Approximate values: calculated results with some random noise added.

Note on a GaTe/Bi₂Te₃ van der Waals heterostructure: electron barrier from the lower sheet into the upper with approximate r2SCAN+rVV10 with HSE06 band edges is 1.44 eV.
The value we adopt for the approximate r2SCAN+rVV10 with HSE06 band edges electron barrier from the lower sheet into the upper of Bi2Te2S on MoO3 (remark: unreliable, as it has next to no gap) is about -0.04 eV.
According to approximate r2SCAN+rVV10 with HSE06 band edges, the electron barrier from the lower sheet into the upper for a MoSeTe/GaS van der Waals heterostructure equals 0.31 eV.
Based on approximate r2SCAN+rVV10 with HSE06 band edges, the electron barrier from the lower sheet into the upper for a PtS₂/InSe van der Waals heterostructure is estimated at about 0.05 eV.
In approximate r2SCAN+rVV10 with HSE06 band edges, the electron barrier from the lower sheet into the upper associated with a MoSTe/WSTe van der Waals heterostructure is -0.2 eV.
For the electron barrier from the lower sheet into the upper of an YOBr/CdBr₂ van der Waals heterostructure, approximate r2SCAN+rVV10 with HSE06 band edges yields about 1.22 eV.
The approximate r2SCAN+rVV10 with HSE06 band edges data give the electron barrier from the lower sheet into the upper for SiH on Cu2WS4 as 1.2 eV.
Property: electron barrier from the lower sheet into the upper; system: a MoSi₂N₄/BiClTe van der Waals heterostructure; approximate r2SCAN+rVV10 with HSE06 band edges value: 0.97 eV.
